Machine-learning estimates, not calculations

monoclinic hafnium oxide (P2_1/c, no. 14), F_i–La_Hf pair / estimated DFT-HSE06 (remark: shallow levels aren't counted) / transition level above valence band (+1/0) 0.41 eV
monoclinic gallium oxide, Si_O–Fe_Ga pair / surrogate DFT-HSE06 (remark: shallow levels aren't counted) / transition level above valence band (+5/+4) 1.02 eV
ordered Hf0.5Zr0.5O2 (Pc, no. 7), Cu_Zr–C_O pair, ordered alloy phase / estimated DFT-HSE06 (remark: shallow levels aren't counted) / transition level above valence band (-1/-2) 3.82 eV
cubic yttrium oxide, Co_i–Zn_Y pair / ML-predicted DFT-HSE06 (remark: shallow levels aren't counted) / transition level above valence band (+1/0) 2.83 eV